Neural-network predictions for materials that may not exist.

At the ML-r²SCAN+rVV10 level, non-crystalline tantalum zirconium hafnium oxide (Ta$_{0.77}$Zr$_{0.15}$Hf$_{0.08}$O$_{2.385}$) (remark: a learned potential made the glass) shows a formation energy of -3.16 eV per atom.
At the ML-DFT (r2SCAN) level, NiBa$_6$Se$_2$H$_{10}$ in I$\bar{4}$2d shows a shear modulus μ of 19.3 GPa.
According to ML-DFT (r2SCAN), WMgLaNaO$_6$ in P2$_1$ has a shear modulus μ of 75 GPa.
At the ML-r²SCAN+rVV10 with HSE06 band edges level, Mo(110)/corundum-structured In$_2$O$_3$(01$\bar{1}$2) shows a Φ$_{Bn}$ of -0.64 eV.
At the ML-G0W0 with spin-orbit coupling level, NaZnS (sodium zinc sulfide) in Cmcm shows a predicted electronic band gap of 2.22 eV.
At the ML-HSE06+D3 level, KAuS$_3$ (potassium gold sulfide) in C2/c shows a formation energy from the elements of -0.48 eV per atom.
According to ML-DFT (r2SCAN), Sc14Mn7W3 in C2/c has a ħω_p of 1.26 eV.
At the ML-hybrid DFT (HSE06) level, CaLaGa$_3$O$_7$ (calcium lanthanum gallium oxide) in Cmm2 shows an electronic dielectric constant of 3.28.
According to ML-r²SCAN+rVV10, a R$\bar{3}$m RbDyO$_2$(0001)/Im$\bar{3}$m W(110) stack, coincidence cell 3 (remark: this method failed a lab check) has a work of separation W$_{sep}$ of 0.48 J m-2.
According to ML-r²SCAN+rVV10, ZnCoOTe in P63mc has a B$_0$ of 79 GPa.
According to ML-DFT (r2SCAN), intermetallic La$_3$AgAu in Cmcm has a predicted electronic band gap of 0.00 eV.
At the ML-r²SCAN+rVV10 level, ScHf3Si4 in Pmm2 shows a shear modulus μ of 95 GPa.
At the ML-DFT (r2SCAN) level, Ca$_8$P$_5$F in I$\bar{4}$ (remark: without LO-TO splitting) shows a highest Γ-point phonon frequency of 312 cm-1.
At the ML-r²SCAN+rVV10 level, the (001) surface of ZrYSb in I4/mmm shows a work function of 2.65 eV.
According to ML-r²SCAN+rVV10 with HSE06 band edges, the MoSi$_2$(110)/1L HfS$_2$ junction (remark: this method failed a lab check) has a Φ$_{Bn}$ of 0.27 eV.
At the ML-DFT (r2SCAN) level, Bi$_3$Ag$_3$GeS$_8$ in R$\bar{3}$m shows a B$_0$ of 61 GPa.